lithium hexafluoroantimonate (LiSbF6) in R-3, Sn(Sb) defect
functional: ML-HSE06
remark: further charges may be stable
transition level above valence band (0/-1): 2.3 eV

Li2KBO3 in Pmmn, Be(B) defect
functional: ML-r2SCAN with HSE06 band edges
remark: further charges may be stable
transition level above valence band (0/-1): 2.1 eV